# Properties predicted by machine learning for known or invented materials

- CrFe/ZrO2, interfacial oxygen 2 nm⁻²: ML-r2SCAN (remark: a learned potential made the glass; this method failed a lab check) eWF 4.2 eV
- Bi2ErO4Cl (P4/mmm, #123): ML-r2SCAN CBM effective mass 0.3 mₑ
- Al10PdBa3O20 (C2/m, #12), neutral O vacancy (VO), O-rich limit: ML-r2SCAN E_form 2.9 eV
- amorphous Si39Zn22Sr21B18 oxide: ML-r2SCAN (remark: a learned potential made the glass) static dielectric constant ε0 8